A fitted model's guesses for possibly hypothetical materials (not simulated directly).

With ML-r²SCAN with HSE06 band edges, we obtain for Si on N's site in GaAlN2 in P3m1 (remark: further charges may be stable) an E(1+/0) - E_VBM of 1.73 eV. With ML-GGA-PBEsol, we obtain for Tl3BaCdV3O14 in R-3m a bulk modulus of 86 GPa. Calculations on TiNi5MoRu2Pt7 in Amm2, #38 with ML-r²SCAN, quasi-harmonic to first order yield a mean linear thermal expansion coefficient at 300 K from r2SCAN of 9.0 ppm/°C. Calculations on ScIr2/β-Ga2O3(100) with ML-r²SCAN with HSE06 band edges (remark: this method failed a lab check) yield a Schottky barrier height for electrons of 0.25 eV. With ML-r²SCAN, we obtain for YAg2Au8 in C2/m, #12 a predicted band gap of 0.00 eV. Calculations on Li2HfTe3(010) surface in Fddd, #70 with ML-r²SCAN yield an E_vac − E_VBM of 5.15 eV. Calculations on MnFe4Te4 in Pmm2, #25 with ML-r²SCAN+rVV10 (remark: without LO-TO splitting) yield a top zone-centre optical mode of 250 cm⁻¹. With ML-HSE, we obtain for Be on B's site in YBO3 in R-3c (remark: further charges may be stable) an E(1+/0) - E_VBM of 0.68 eV.